Estimates from a network trained on simulations for possibly hypothetical materials

Ag2InAlTe4 (P2_1/m, no. 11); ML-r2SCAN and r2SCAN+rVV10; static relative permittivity 11.0
MgI2 (P-3m1, no. 164), (0001) slab, from the bulk band edges; ML-r2SCAN+U+rVV10; valence band maximum below the vacuum level 6.63 eV
SrHfO3(001) [Pnma]/BeTe(110) [F-43m] interface; ML-r2SCAN+rVV10 (remark: this method failed a lab check); work of interfacial separation 1.72 J m⁻²
Zn2SeS (Pnma, no. 62); ML-DFT-r2SCAN; bulk elastic modulus 67 GPa
Mn2GaSi (P6mm, no. 183); ML-DFT-r2SCAN; shear modulus G 81 GPa
Li2Nb15Ga6Si4 (R-3m); ML-DFT-r2SCAN; Drude plasma frequency 2.42 eV
glassy GaBiSbSe (atomic ratio Ga:Bi:Sb:Se = 55:13:4:28); ML-r2SCAN+rVV10 (remark: a learned potential made the glass); E-modulus 51.5 GPa
CdC5ONH5Cl2 (C2/c, no. 15); ML-r2SCAN+rVV10; hole mass 3.8 m0